| Compound | Symmetry | Method | Remark | Estimated smallest direct band-gap energy E_g,dir [eV] |
|---|---|---|---|---|
| Pt₂LiS₃ | No. 164 | ML-optB86b-vdW | - | 0.89 |
| Nb₃TiLi₃O₇ | No. 156 | ML-r2SCAN+U | - | 1.49 |
| LuNa₃Cl₆ | No. 148 | ML-DFT-HSE06 | - | 7.00 |
| Sn₃InBi₃O₁₂ | No. 2 | ML-DFT-HSE06 | - | 3.95 |
| SmCs₃Te₂S₈ | No. 14 | ML-r2SCAN+rVV10 | 4f levels left out | 1.90 |
| ZnP2 | C2/c | ML-DFT-HSE06 | - | 1.79 |
| Cd₅MnO₁₀B₂ | No. 26 | ML-DFT-HSE06 | - | 1.98 |
| MoTiMgO₆ | No. 102 | ML-DFT-r2SCAN | - | 1.86 |
| SrGa2Se4 | P21/c | ML-DFT-r2SCAN | - | 2.42 |
| Zn2Cu3Si2AgS8 | C2 | ML-HSE06+D3 | - | 2.71 |
| Ba2Sr2HgAs6 | R3c | ML-DFT-HSE06 | - | 1.14 |
| MgP₂N₂ | No. 216 | ML-DFT-HSE06 | - | 3.38 |
| BeCdSe₂ | No. 33 | ML-DFT-r2SCAN | - | 2.37 |
| Sn₁₂Ge₅ | No. 227 | ML-DFT-HSE06 | - | 0.58 |
| Si₄H₆N₄O₈ | No. 2 | ML-DFT-HSE06 | - | 6.77 |
| Tl₃OBr | No. 131 | ML-DFT-HSE06 | - | 1.66 |
| Cr₂SiOS₄ | No. 160 | ML-r2SCAN+rVV10 | - | 1.29 |
| RbBr₆Cu | No. 1 | ML-r2SCAN+rVV10 | - | 0.91 |
| Rb₂CCl₅ | No. 107 | ML-r2SCAN+rVV10 | - | 3.19 |
| HfGa₂F₆ | No. 164 | ML-r2SCAN+rVV10 | - | 2.28 |
| Fe₅Al₁₀Sc₃Eu₂O₃₀ | No. 187 | ML-DFT-HSE06 | - | 2.35 |
| ZnLi₂SiO₄ | No. 82 | ML-GW (G0W0 from r2SCAN) | - | 7.61 |
| Li2O2 | P63/mmc | ML-DFT-HSE06 | - | 4.34 |
| Cd₃Be₄MgSrO₉ | No. 6 | ML-r2SCANh | - | 3.22 |
| MgCo2(PTl4)2F2 | P-1 | ML-DFT-HSE06 | - | 0.81 |
| Fe₂Ba₃O₆ | No. 148 | ML-DFT-HSE06 | - | 4.00 |
| CsAlO₆P | No. 70 | ML-DFT-r2SCAN | - | 1.75 |
| KAgCeBr6 | P-31c | ML-r2SCAN+rVV10 | - | 0.77 |
| AlKCs₂O₃ | No. 67 | ML-DFT-HSE06 | - | 4.46 |
| C₁₁H₁₁PuN₄O | No. 2 | ML-DFT-HSE06 | - | 2.64 |
| MgMn₂Si₂O₈F₂ | No. 2 | ML-DFT-HSE06 | - | 2.74 |
| Ba3Zn4WO9 | Pmma | ML-r2SCAN0 | - | 2.12 |